Estimated by a model fitted to DFT

An interstitial K atom next to a Se dopant on an O site in quartz (SiO2) (No. 154) was studied in ML-estimated HSE06, where its E_bind ((Se_O–K_i)^{2+} from Se_O^{1+} + K_i^{1+}, positive if bound) equals -0.81 eV. A Mn dopant on an Al site next to a Mn dopant on an Al site in AlN was studied in ML-predicted HSE06 (remark: shallow levels aren't counted), where its (0/1-) thermodynamic transition level above the valence band edge equals 2.37 eV. Within ML-estimated HSE06, diffusion of interstitial W in BeO (No. 186) (wurtzite, +6 charge state) is found to have a migration barrier of 3.67 eV. Within ML-estimated HSE06, a Mg dopant on a B site next to an Ag dopant on a B site in BN (No. 216) (remark: shallow levels aren't counted) is found to have a (0/1-) thermodynamic transition level above the valence band edge of 1.21 eV. Within ML-predicted HSE06, a Zn dopant on an Y site next to an As dopant on an Y site in bixbyite Y2O3 (remark: shallow levels aren't counted) is found to have a (1-/3-) thermodynamic transition level above the valence band edge of 4.41 eV. A Zn dopant on a Mg site next to a Sc dopant on a Mg site in MgO was studied in estimated HSE06, where its E_bind ((Sc_Mg–Zn_Mg)^{0} from Sc_Mg^{0} + Zn_Mg^{0}, positive if bound) equals 0.47 eV. An interstitial vanadium atom next to a Sn dopant on a La site in hexagonal La2O3 was studied in ML-HSE06, where its E_bind ((Sn_La–vanadium_i)^{4+} from Sn_La^{1+} + vanadium_i^{3+}, positive if bound) equals 0.49 eV. Within ML-estimated HSE06, S on O's site next to interstitial vanadium (V, which isn't a vacancy) in monoclinic HfO2 (P21/c) (remark: shallow levels aren't counted) is found to have a (1-/2-) thermodynamic transition level above the valence band edge of 5.5 eV. A Fe dopant on a Ga site next to a Cl dopant on a N site in GaN was studied in ML-predicted HSE06 (remark: shallow levels aren't counted), where its (2+/1+) thermodynamic transition level above the valence band edge equals 1.22 eV. Within estimated HSE06, an Y dopant on a Si site next to a Ta dopant on a Si site in β-Si3N4 is found to have an E_bind (E_F at the VBM, positive if bound) of 0.25 eV. An interstitial N atom next to an interstitial Co atom in Si was studied in estimated HSE06 (remark: shallow levels aren't counted), where its (1+/0) thermodynamic transition level above the valence band edge equals 0.19 eV. Within estimated HSE06, a Hf dopant on an In site next to a Be dopant on a Ga site in InGaZnO4 (No. 10) (an ordered alloy) is found to have an E_bind ((Be_Ga–Hf_In)^{1+} from Be_Ga^{0} + Hf_In^{1+}, positive if bound) of 0.09 eV.